Calculated results with some random noise added

When Y substituting for Al adjacent to one Sc atom in place of a host Al atom in wurtzite AlN (P63mc) is calculated with approximate HSE06, the neutral binding energy is 0.17 eV.

When a nearest-neighbor pair of Sc replacing a Hf atom and Sc on the Hf site in polar orthorhombic HfO2 (Pca21) is calculated with approximate HSE06 (remark: the host may rearrange around Sc_Hf–Sc_Hf(+1)), the transition level above valence band (+1/0) is 0.55 eV.

We ran approximate HSE06 on a nitrogen atom occupying an oxygen site beside gallium on the aluminum site in alpha-Al2O3 and found that its +2/+1 level below the conduction band minimum is 6.97 eV.

We ran approximate HSE06 on the Al_Hf-Sr_Hf pair in HfZrO4 (Pc) (an ordered alloy) (remark: the host may rearrange around Al_Hf–Sr_Hf(0)) and found that its binding energy of the neutral pair is 1.11 eV.

We ran approximate HSE06 on a complex of S occupying one O site and Mg substituting for Si at nearest-neighbour separation in alpha-quartz SiO2 (P3221) (remark: the host may rearrange around Mg_Si(0)) and found that its binding energy of the pair in charge state 0 is 4.65 eV.

When the N_C-P_C complex in 4H-SiC is calculated with approximate HSE06, the binding energy, neutral complex from neutral partners is 0.69 eV.

When C at a site normally held by Ga in the first coordination shell of the V_N defect in wurtzite GaN is calculated with approximate HSE06 (remark: C_Ga–v_N can rearrange into a lower defect), the binding energy (positive if they attract) (between neutral defects) is 1.54 eV.